These calculated values have been blurred a little, so none is exact

With approximate HSE06, we obtain for substitutional Ca on the Ga site directly beside one Ca atom in place of a host Ga atom in wurtzite GaN (space group P63mc) a binding energy (positive if they attract) (Ca_Ga(-1) + Ca_Ga(-1) → Ca_Ga–Ca_Ga(-2)) of -0.52 eV.
Calculations on C on O's site next to La on Zr's site in monoclinic ZrO2 with approximate HSE06 (remark: the host may rearrange around C_O(+4)) yield a binding energy (positive if they attract) (C_O(+4) + La_Zr(-1) → C_O–La_Zr(+3)) of 1.82 eV.